Output of a DFT surrogate for possibly hypothetical materials (not first-principles results)

When the interface of AlAs0.9375P0.0625 with GaP0.5Sb0.5, pseudomorphic on GaAs(001) is calculated with ML-HSE06 + spin-orbit coupling (remark: this method failed a lab check), the VBO (AlAs0.9375P0.0625 relative to GaP0.5Sb0.5) is -1.05 eV.